YOF(0001) (R-3m)/GaP(110) (F-43m) | ML-r²SCAN+rVV10 with HSE06 band edges | conduction band lineup (YOF measured from GaP): 1.5 eV
InGaN$_{2}$(110) (Pmc2$_{1}$) [wurtzite (10-10)]/AgInO$_{2}$(01-12) (R-3m) | ML-r²SCAN+rVV10 with HSE06 band edges | conduction band lineup (InGaN$_{2}$ measured from AgInO$_{2}$): 0.3 eV
In$_{2}$S$_{3}$(001) (I4$_{1}$/amd)/MnS(100) (Fm-3m) | ML-r²SCAN+rVV10 with HSE06 band edges | conduction band lineup (In$_{2}$S$_{3}$ measured from MnS): -1.9 eV
Fm-3m Cs2PtCl6(110) on P4/nmm LaOF(101), fit 4 | ML-r²SCAN+rVV10 with HSE06 band edges | conduction band lineup (Cs$_{2}$PtCl$_{6}$ measured from LaOF): -4.2 eV
YF$_{3}$(010) (Pnma)/ScAlN$_{2}$(010) (Pmc2$_{1}$) [wurtzite (10-10)] | ML-r²SCAN+rVV10 with HSE06 band edges | conduction band lineup (YF$_{3}$ measured from ScAlN$_{2}$): 0.8 eV
Pmn21 Ag3AsS4(010) on P42/mmc PtS(110), fit 2 | ML-r²SCAN+rVV10 with HSE06 band edges | conduction band lineup (Ag$_{3}$AsS$_{4}$ measured from PtS): -0.3 eV
PbTiO$_{3}$(100) (P4mm)/HfS$_{3}$(001) (P2$_{1}$/m) | ML-r²SCAN+rVV10 with HSE06 band edges | conduction band lineup (PbTiO$_{3}$ measured from HfS$_{3}$): 1.9 eV
P4/nmm NdOCl(001) on P3221 SiO2(01-11) | ML-r²SCAN+rVV10 with HSE06 band edges (remark: 4f levels left out) | conduction band lineup (NdOCl measured from SiO$_{2}$): -0.6 eV
SnO$_{2}$(101) (P4$_{2}$/mnm)/Zn$_{2}$SnO$_{4}$(101) (Imma) [spinel (111)] | ML-r²SCAN+rVV10 with HSE06 band edges | conduction band lineup (SnO$_{2}$ measured from Zn$_{2}$SnO$_{4}$): -1.2 eV
SrSb$_{2}$O$_{6}$(10-12) (P-31m)/CsPbBr$_{3}$(100) (Pm-3m) | ML-r²SCAN+rVV10 with HSE06 band edges | conduction band lineup (SrSb$_{2}$O$_{6}$ measured from CsPbBr$_{3}$): 0.2 eV
Ge$_{2}$ON$_{2}$(110) (Cmc2$_{1}$)/Ge(111) (Fd-3m) | ML-r²SCAN+rVV10 with HSE06 band edges | conduction band lineup (Ge$_{2}$ON$_{2}$ measured from Ge): 1.0 eV
SrTiO$_{3}$(100) (Pm-3m)/HfZrO$_{4}$(001) (P-1) [baddeleyite (001)] | ML-r²SCAN+rVV10 with HSE06 band edges | conduction band lineup (SrTiO$_{3}$ measured from HfZrO$_{4}$): -1.6 eV
Fm-3m MgO(100) on I-42d CuGaSe2(103) | ML-r²SCAN+rVV10 with HSE06 band edges | conduction band lineup (MgO measured from CuGaSe$_{2}$): 3.8 eV
Ga$_{2}$S$_{3}$(010) (Cc)/MgO(100) (Fm-3m) | ML-r²SCAN+rVV10 with HSE06 band edges | conduction band lineup (Ga$_{2}$S$_{3}$ measured from MgO): -2.4 eV
ZrSe$_{2}$(0001) (P-3m1)/MgTiO$_{3}$(0001) (R-3) | ML-r²SCAN+rVV10 with HSE06 band edges | conduction band lineup (ZrSe$_{2}$ measured from MgTiO$_{3}$): -3.7 eV
NiBr$_{2}$(0001) (R-3m)/HfSiO$_{4}$(100) (I4$_{1}$/amd) | ML-r²SCAN+rVV10 with HSE06 band edges | conduction band lineup (NiBr$_{2}$ measured from HfSiO$_{4}$): -2.2 eV